ML estimates (not calculations):

Q: What does ML-r2SCAN meta-GGA give for Ba2Mn3Al4CoRh2 (Cmmm)?
A: The dip position in the reflection spectrum is 477 nm.

Q: What does ML-r2SCAN meta-GGA give for Sc2NiSr3Al2 (P3m1)?
A: The dip position in the reflection spectrum is 477 nm.

Q: What does ML-r2SCAN meta-GGA give for MgBTi4 (I4/mcm)?
A: The dip position in the reflection spectrum is 462 nm.

Q: What does ML-r2SCAN meta-GGA give for Sc2Cu4Ge3Nb (P-4m2)?
A: The dip position in the reflection spectrum is 516 nm.

Task: estimate the ML-r2SCAN+rVV10 result for La2Lu2Bi2P (I4/mmm).
Answer: dip position in the reflection spectrum 586 nm

Q: What does ML-r2SCAN meta-GGA give for Y9Mg4Ru (P63/mmc)?
A: The dip position in the reflection spectrum is 539 nm.

Q: What does ML-r2SCAN meta-GGA give for YPd2Al2 (I4/mmm)?
A: The dip position in the reflection spectrum is 403 nm.

Task: estimate the ML-r2SCAN meta-GGA result for Zr2SeBi3 (Pnnm).
Answer: dip position in the reflection spectrum 478 nm

Q: What does ML-r2SCAN meta-GGA give for Li2FeN2 (Ibam)?
A: The dip position in the reflection spectrum is 523 nm.

Task: estimate the ML-r2SCAN+rVV10 result for Ta3MnV3Te2S6 (P63/mcm).
Answer: dip position in the reflection spectrum 540 nm

Q: What does ML-r2SCAN+rVV10 give for La3CBi (Pnma)?
A: The dip position in the reflection spectrum is 559 nm.

Task: estimate the ML-r2SCAN meta-GGA result for Sr2PdPtAl4 (Amm2).
Answer: dip position in the reflection spectrum 455 nm

Q: What does ML-r2SCAN+rVV10 give for Ca4Bi3 (I-43d)?
A: The dip position in the reflection spectrum is 657 nm.

Q: What does ML-r2SCAN meta-GGA give for Zr2Co2Sb (Immm)?
A: The dip position in the reflection spectrum is 503 nm.

Task: estimate the ML-r2SCAN meta-GGA result for V3Pd3In2 (P63/mcm).
Answer: dip position in the reflection spectrum 497 nm

Q: What does ML-r2SCAN meta-GGA give for MgNi2Sn (Fm-3m)?
A: The dip position in the reflection spectrum is 577 nm.